EuPu is known to have a room-temperature ML-estimated average volume per atom of 36 Å³.